A fitted model's guesses for real and hypothetical materials (not calculations).

According to ML-HSE06, Rb2TlNpF8 (I-4m2) has an estimated band gap of 2.26 eV.

At the ML-HSE06 level, Mn4TeS3 (R3m) shows an estimated band gap of 1.82 eV.

According to ML-HSE06, InGaI4 (Pnna) has an estimated band gap of 2.76 eV.

At the ML-HSE06 level, Sc10SiSe2S4 (Cmcm) shows an estimated band gap of 0.00 eV.

At the ML-HSE06 level, Li2B12H12 (P2_1/c) shows an estimated band gap of 6.94 eV.

According to ML-DD-r²SCANH with spin-orbit coupling, Ba2Sc2S5 (Pbam) has an estimated band gap of 2.85 eV.

According to ML-HSE06, Ra3Si2Se5S2 (P2/m) has an estimated band gap of 3.29 eV.

According to ML-HSE06, Cs3Sr2PaSe6 (C2/m) has an estimated band gap of 2.92 eV.

At the ML-HSE06 level, CoScCrO4 (Imma) shows an estimated band gap of 3.84 eV.

According to ML-HSEsol, CaSi2Se5 (Pbam) has an estimated band gap of 2.23 eV.

At the ML-G0W0 with spin-orbit coupling level, Ti2As2O7 (C2/m) shows an estimated band gap of 4.23 eV.

At the ML-HSE06 level, ZnAlNOF6 (P3) shows an estimated band gap of 4.42 eV.

According to ML-HSE06, Ba24Hf3GeO32 (P-1) has an estimated band gap of 3.85 eV.

At the ML-HSE06 level, Hf8Mg3Ti4Zn9P24 (P21/c) shows an estimated band gap of 0.00 eV.

At the ML-HSE06 level, La2ZnTe4 (C2/m) shows an estimated band gap of 1.56 eV.

According to ML-HSE06, HfNb8Sc8AuAl9 (P31m) has an estimated band gap of 0.00 eV.

At the ML-HSE06 level, PaZr2 (Cmcm) shows an estimated band gap of 0.00 eV.

According to ML-HSE06, P4H12ORe (C2/c) has an estimated band gap of 3.17 eV.

According to ML-HSE06, Sb4Se5S (R3m) has an estimated band gap of 0.50 eV.

At the ML-HSE06 level, Cs3ScI3Br2F (Pc) shows an estimated band gap of 4.12 eV.

At the ML-HSE06 level, Sr(NO3)2 (Fdd2) shows an estimated band gap of 5.56 eV.

According to ML-HSE06, Mg5PbBi3Te (P1) has an estimated band gap of 0.62 eV.

At the ML-HSE06 level, Li2Ge2O3 (I213) shows an estimated band gap of 2.00 eV.

At the ML-HSE06 level, MgPd3O8 (P4_332) shows an estimated band gap of 1.35 eV.